Estimates, from a fitted model

Columns: ML-estimated shear modulus [GPa]; ML-estimated Debye temperature θ_D [K]; ML-estimated linear thermal expansion coefficient [10⁻⁶/K]; ML-estimated melting point [kelvin]
Zn2Te3Sb1.6O6.4 is 19.6 230 12.6 1036
SrDy2Fe2O7 is 75 450 10.0 1960
Hg$_{2}$B$_{13}$ is 113 620 6.4 1779
Fe$_{2.925}$Ca$_{0.081}$Mg$_{0.069}$Al$_{0.76}$Ga$_{1.14}$Si$_{3}$O$_{12}$ is 77 640 5.9 1609
Ti$_{5}$In$_{3}$Ge is 61 340 11.9 1677
Zr$_{3}$Si$_{0.89}$Ge$_{0.11}$C$_{2}$ is 121 590 7.9 2686
RhN is 105 460 6.3 1704
Ru$_{0.2}$Mg$_{1.8}$Si$_{0.49}$Sn$_{0.5}$Bi$_{0.01}$ is 36.1 350 15.8 1175
Ti$_{4}$InN$_{3}$ is 115 610 9.7 2312
LiMgCdSi0.1Ge0.9 is 29.0 290 23.1 939
RhB$_{2}$ is 119 590 7.7 1771
Ta$_{4}$AlH$_{3}$ is 85 350 8.9 1769
monoclinic GeBiF$_{7}$ [P2$_{1}$, #4] is 17.0 250 20.0 655
Rb$_{2}$PdC$_{1.96}$O$_{0.04}$ is 13.3 190 22.0 1080
Al0.8Co6.32W0.704Sb0.176 is 89 420 11.2 1485
Br$_{0.85}$Cl$_{0.15}$ is 4.54 120 48.4 238